Estimates for ideal, clean interfaces

formula; theory; remark; ideal work of separation [J m-2]
P6/mmm YSi2(10-11) on Im-3m W(110); ML-predicted r²SCAN+rVV10; -; 3.77
P-3m1 PtSe2(0001)/P4/mbm Nb3B2(110) stack; ML-predicted r²SCAN+rVV10; -; 2.47
Pm-3m VTc(100)/I4/m Ta4N5(100) stack; ML-predicted r²SCAN+rVV10; -; 4.07
C2/m As2Te3(201)/P42/nmc HfO2(001) stack; ML-predicted r²SCAN+rVV10; -; 0.28
Y(0001) on ReB2(11−20) (rhenium diboride structure); ML-predicted r²SCAN+rVV10; this method has passed no lab check, and failed one on pairs that react; 3.95
Ni(001) on MoSi-ended Mo3Si(001) (A15 structure); ML-predicted r²SCAN+rVV10; this method has passed no lab check, and failed one on pairs that react; 4.64
P6/mmm TaB2(10-12)/P-6m2 GaSe(0001) stack; ML-predicted r²SCAN+rVV10; this method failed a lab check: work of separation; 0.85
R-3m Sb(0001)/Pbam Y4C5(010) stack; ML-predicted r²SCAN+rVV10; -; 1.31